Surrogate-model predictions

wurtzite GaN (space group P63mc), Fe on Ga's site next to Mn on Ga's site; ML-HSE; binding energy (positive if they attract) (Fe_Ga(0) + Mn_Ga(+2) → Fe_Ga–Mn_Ga(+2)): 0.06 eV
low quartz (SiO2), defect pair of a carbon-for-silicon substitution and a vanadium interstitial defect; ML-estimated HSE; binding energy (positive if they attract) (C_Si(0) + vanadium_i(-1) → C_Si–vanadium_i(-1)): 2.49 eV